{"compound": "(211)-oriented Sr12PtTe6 surface", "space_group": "Im-3", "method": "ML-DFT-r2SCAN", "surface formation energy [J/m2]": 0.41}
{"compound": "(11-1)-oriented Pd2Hf5 surface", "space_group": "C2/c", "method": "ML-DFT-r2SCAN", "surface formation energy [J/m2]": 1.95}
{"compound": "(110)-oriented ZrCrPt6 surface", "space_group": "P4/mmm", "method": "ML-DFT-r2SCAN", "surface formation energy [J/m2]": 2.22}
{"compound": "Ti4AlC2N", "space_group": "P63mc", "system": "(10-11) surface", "method": "ML-DFT-r2SCAN", "surface formation energy [J/m2]": 2.33}
{"compound": "ThCoC", "space_group": "P42/mmc", "system": "(102) surface", "method": "ML-DFT-r2SCAN", "surface formation energy [J/m2]": 1.73}
{"compound": "PbPo2", "space_group": "I4/mcm", "system": "(001) surface", "method": "ML-r2SCAN+rVV10", "surface formation energy [J/m2]": 0.36}
{"compound": "(110)-oriented CaPd3Si2 surface", "space_group": "P4/nbm", "method": "ML-DFT-r2SCAN", "surface formation energy [J/m2]": 1.25}
{"compound": "AgCu2InS4", "space_group": "I-4", "system": "(110) surface", "method": "ML-r2SCAN+rVV10", "surface formation energy [J/m2]": 0.68}
{"compound": "(10-13)-oriented YHfO2 surface", "space_group": "P63/mmc", "method": "ML-DFT-PBEsol", "surface formation energy [J/m2]": 1.27}
{"compound": "(10-2)-oriented CaNd2Fe12Co3Ge9 surface", "space_group": "C2/m", "method": "ML-DFT-r2SCAN", "surface formation energy [J/m2]": 1.50}
{"compound": "(01-12)-oriented Ir4CrGe3 surface", "space_group": "R3", "method": "ML-DFT-PBEsol", "surface formation energy [J/m2]": 1.73}
{"compound": "(101)-oriented SrZr4N4 surface", "space_group": "C2/m", "method": "ML-DFT-r2SCAN", "surface formation energy [J/m2]": 1.24}